Calculated results with some random noise added

At the approximate HSE06 level, the first-neighbour pair formed by the Sc_Hf substitutional defect and a single F interstitial in monoclinic HfO2 (remark: the host may rearrange around Sc_Hf–F_i(-1); Sc_Hf–F_i can rearrange into a lower defect; the host may rearrange around F_i(0); F_i can rearrange into a lower defect) shows a binding energy (positive if they attract) (Sc_Hf(-1) + F_i(0) → Sc_Hf–F_i(-1)) of 0.12 eV.
According to approximate HSE06, the Ca_Ga-Ga_i pair in wurtzite GaN has a binding energy of the pair in charge state 0 of 1.08 eV.
According to approximate r2SCAN, Zn_Al bound to a nearest-neighbour Al vacancy carrying total charge -4 in θ-Al2O3 (remark: The guest and the vacancy have formal charges of one sign, so they may repel, and be kept together only by the definition) has a migration barrier (along [0 1 0]) of 1.76 eV.
At the approximate r2SCAN level, platinum migration by the interstitial mechanism in SiC (P63mc) (4H, charge 0) shows a hopping barrier for long-range diffusion (within the (0 0 1) plane) of 1.26 eV.
At the approximate HSE06 level, the F_O-O_i complex in hexagonal La2O3 (remark: F_O–O_i(-1) has rearranged away from the named sites) shows a charge-conserving binding energy for F_O(+1) + O_i(-2) → F_O–O_i(-1) of 1.31 eV.